Estimates from a network trained on simulations (not calculations)

formula & symmetry & theory & result \\
\hline
La$_{2}$CuO$_{4}$ & I4/mmm, #139 & ML-HSE & high-frequency dielectric constant 4.79 \\
NaHgBr$_{3}$ & P3$_{1}$21, #152 & ML-HSE & high-frequency dielectric constant 3.60 \\
Tl2ZnCdInTa3O14 & C2/m & ML-r²SCAN & ε$_{elec}$ from r2SCAN 5.62 \\
BaLaAlSe4 & Ccc2 & ML-r²SCAN & high-frequency dielectric constant 5.71 \\
Rb$_{3}$TlCdGeSe$_{9}$ & P2/m, #10 & ML-r²SCAN & ε$_{elec}$ from r2SCAN 5.55 \\
Zn$_{3}$Mo$_{4}$(BiO$_{4}$)$_{6}$ & P-1, #2 & ML-r2SCAN+U and HSE06 & high-frequency dielectric constant 4.72 \\
Ba$_{2}$EuCaSe$_{4}$ & P2/m, #10 & ML-r2SCAN and r2SCAN+rVV10 & high-frequency dielectric constant 5.40 \\
Hf$_{2}$ZrS$_{6}$ & C2/m, #12 & ML-r2SCAN and r2SCAN+rVV10 & high-frequency dielectric constant 7.52 \\
KPaO3 & R-3c & ML-HSE & high-frequency dielectric constant 3.73 \\
Ag$_{2}$BeI$_{4}$ & C2/m, #12 & ML-HSE & high-frequency dielectric constant 4.35 \\
Sm$_{2}$Mn$_{2}$O$_{7}$ & Fd-3m, #227 & ML-HSE & high-frequency dielectric constant 6.31 \\
Fr2Rb4Sn3Cl18 & R3m & ML-r²SCAN & high-frequency dielectric constant 2.72 \\
Y$_{8}$Pa$_{4}$Cu$_{6}$O$_{29}$ & P2$_{1}$/c, #14 & ML-HSE & high-frequency dielectric constant 5.42 \\
LiMgNiFeO$_{4}$ & C2/m, #12 & ML-r2SCAN+U and HSE06 & high-frequency dielectric constant 4.28 \\
Cs$_{2}$Sn$_{7}$Pb$_{8}$F$_{48}$ & Cmce, #64 & ML-HSE & high-frequency dielectric constant 2.48 \\
CsRuV$_{2}$O$_{8}$ & C2/m, #12 & ML-HSE & high-frequency dielectric constant 4.33 \\